Crystal, Symmetry, Method, B/G
Mg3Ni2AsRu, P-31m, ML-r²SCAN, 2.1